Within ML-r2SCAN+rVV10, AlB<sub>2</sub>(10-11) deposited on LiAlSi(110) (remark: this method failed a lab check) is found to have a work of separation of 1.6 J/m2.
Within ML-r²SCAN, SrLa<sub>3</sub>Si<sub>8</sub> (space group P-4m2, tetragonal) is found to have a bulk elastic modulus of 75 GPa.
the ZrTe<sub>2</sub>/ML ZrS<sub>3</sub> junction was studied in ML-r2SCAN+rVV10, where its energy per unit area to separate the interface into unrelaxed slabs equals 0.3 J/m2.
Ba3Sr2Zr5Ag5F35 (space group Pnma) was studied in ML-r²SCAN, where its effective mass of holes equals 37 m_0.
Within ML-r²SCAN, La<sub>6</sub>ReO<sub>12</sub> (space group R-3, rhombohedral) (at 300 kelvin) is found to have a k<sub>L</sub> (no isotope scattering) of 3.0 W m-1 K-1.
SrIn<sub>2</sub>P<sub>2</sub>(0001) on TiO<sub>2</sub>(101) [P4<sub>2</sub>/mnm] was studied in ML-r2SCAN+rVV10 with HSE06 band edges, where its barrier height for holes going from SrIn<sub>2</sub>P<sub>2</sub> to TiO<sub>2</sub> equals 2.7 eV.
the NiAgSb<sub>4</sub> (001) surface (space group P2<sub>1</sub>/c, monoclinic) was studied in ML-RPBE, where its RPBE ΔE<sub>ads</sub>(*H) equals 0.3 eV.
the Hf<sub>3</sub>C (021) surface (space group Pmmn, orthorhombic) was studied in ML-r²SCAN, where its work function φ equals 3.8 eV.
Ru3Cu on amorphous HfO2 was studied in ML-r²SCAN (remark: a learned potential made the glass), where its work per unit area to separate the interface without relaxation equals 1.8 J/m2.
Within ML-r²SCAN, the Pa<sub>5</sub>P<sub>2</sub> (301) surface (space group C2/c, monoclinic) is found to have a surface energy of 1.6 J/m2.
Within ML-r2SCAN+rVV10, C<sub>11</sub>H<sub>17</sub>NO<sub>3</sub> (space group P1, triclinic) is found to have an effective mass of holes of 10 m_0.
Within ML-r²SCAN, an isolated Pd solute atom in manganese (space group P4<sub>1</sub>32, cubic) is found to have an enthalpy of solution from the pure element of -0.7 eV.